A machine-learned model estimated all of the following values to approximate the stated functional; they are not calculations or measurements. Some random noise has been added.

ML-r²SCAN+rVV10 predicts the relaxed separation work (lower of the values for leaving the impurity on the film or on the substrate) for Au (001) in contact with Nb<sub>2</sub>C (01-12) across an interface containing 0.93 ML of aluminum (remark: this method has passed no lab check, and failed one on pairs that react) to be 3.9 J/m2.
Using ML-r2SCAN, we find that the work of adhesion (energy per area to part the interface into relaxed surfaces, leaving the impurity where the energy is lower) for Au (111) on TiO2-terminated SrTiO<sub>3</sub> (001) with magnesium at 0.92 monolayer coverage trapped beneath the film (remark: not checked against measurements) is 0.7 J/m2.
In the ML-r²SCAN+rVV10 description of the interface between Pt (111) and B-terminated ReB<sub>2</sub> (0001) containing a sheet density of 5.9e14 oxygen atoms per cm² (remark: this method has passed no lab check, and failed one on pairs that react), the work of adhesion (energy per area to part the interface into relaxed surfaces, leaving the impurity where the energy is lower) is 1.7 J/m2.
Checked the ML-r²SCAN+rVV10 film-substrate work of separation (including relaxation, with the impurity remaining on the surface where it is more stable) for an interface holding 9.4e14 chromium atoms per square centimetre between Ru (0001) and MgGa<sub>2</sub>O<sub>4</sub> (001) (remark: this method failed a lab check: a work of adhesion's change between two substrates) and got about 2.3 J/m2.
Note that the ML-r2SCAN relaxed work of adhesion for W (110) deposited over boron at a dose of 5.7e14 cm^-2 on Ta<sub>2</sub>C (01-11) (remark: not checked against measurements) is 4.65 J/m2.
Density functional theory with ML-r2SCAN puts the interfacial work of separation for an overlayer of Pd (111) on polar orthorhombic hafnia-structured HfO<sub>2</sub> (210) with chromium at a dose of 2.6e14 cm^-2 at the buried interface (remark: not checked against measurements) at 1.1 J/m2.
We consider a layer of Rh (111) on a substrate of Li<sub>2</sub>O (111) with 8.6e14 sulfur atoms per square centimetre sandwiched between them (remark: not checked against measurements), for which the ML-r2SCAN relaxed work of adhesion is 0.2 J/m2.
The table lists the ML-r²SCAN+rVV10 relaxed work of separation (impurity left on the energetically preferred surface) for the Co (0001)/tetragonal zirconia-structured ZrO<sub>2</sub> (101) junction incorporating nitrogen at a dose of 4.4e14 cm^-2 (remark: this method failed a lab check: a work of adhesion's change between two substrates) as 1.2 J/m2.
According to ML-r2SCAN, the relaxed work of separation for LiAlO<sub>2</sub> (100) coated with NiAl (110), with 0.50 ML of titanium at the boundary (remark: not checked against measurements) equals 0.98 J/m2.
Within the ML-r²SCAN+rVV10 approximation, the separation energy per unit area (after relaxation, impurity kept on the side that minimizes the energy) for the Au (111)/YVO<sub>4</sub> (100) boundary decorated with chromium at an areal density of 2.2 nm^-2 (remark: this method failed a lab check: a work of adhesion's change between two substrates) takes the value 0.75 J/m2.
